Formula	Theory	Remark	Static dielectric constant
amorphous Ti0.56Nb0.33Ta0.11Ox	ML-r2SCAN meta-GGA	a learned potential made the glass	27